Machine-learning estimates, not calculations

[ML-HSE06] monoclinic ZrO2 (#14), Fe on the Zr site next to vanadium at an interstitial site (remark: shallow levels aren't counted): (3+/2+) thermodynamic transition level above the valence band edge = 0.55 eV
[ML-HSE06] CaF2 (#225), Mg–Ni defect pair (Mg_Ca–Ni_i) (remark: shallow levels aren't counted): (0/-) thermodynamic transition level above the valence band edge = 8.75 eV
[surrogate HSE06] 4H-SiC (P63mc), Bi on Si's site next to P on C's site (remark: shallow levels aren't counted): (2+/0) thermodynamic transition level above the valence band edge = 1.8 eV
[ML-HSE06] beta-Ga2O3 (#12), B–Zn defect pair (B_Ga–Zn_Ga) (remark: shallow levels aren't counted): (2+/+) thermodynamic transition level above the valence band edge = 0.27 eV
[ML-predicted HSE06] wurtzite GaN, Cu–Ni defect pair (Cu_Ga–Ni_i) (remark: shallow levels aren't counted): (+/0) thermodynamic transition level above the valence band edge = 0.59 eV
[ML-estimated HSE06] wurtzite BeO, Cd–Mo defect pair (Cd_Be–Mo_Be) (remark: shallow levels aren't counted): (-/2-) thermodynamic transition level above the valence band edge = 8.15 eV
[ML-predicted HSE06] zinc-blende GaAs (#216), Sc–Si defect pair (Sc_Ga–Si_As) (remark: shallow levels aren't counted): (0/-) thermodynamic transition level above the valence band edge = 0.15 eV
[ML-HSE06] diamond cubic Si (Fd-3m), Ba on Si's site next to a vacancy of Si (remark: shallow levels aren't counted): (0/-) thermodynamic transition level above the valence band edge = 0.79 eV
[ML-HSE06] CuAu-I ordered InGaAs2 (#115), C–Sn defect pair (C_Ga–Sn_Ga), an ordered alloy (remark: shallow levels aren't counted): (2+/+) thermodynamic transition level above the valence band edge = 0.59 eV
[ML-HSE06] rutile GeO2 (#136), K–Co defect pair (K_Ge–Co_i) (remark: shallow levels aren't counted): (0/-) thermodynamic transition level above the valence band edge = 1.58 eV
[surrogate HSE06] cubic diamond (C), S substitutional next to vanadium at an interstitial site (remark: shallow levels aren't counted): (4+/3+) thermodynamic transition level above the valence band edge = 0.36 eV
[ML-estimated HSE06] B4 ZnO, N–N defect pair (N_O–N_i) (remark: shallow levels aren't counted): (0/-) thermodynamic transition level above the valence band edge = 2.49 eV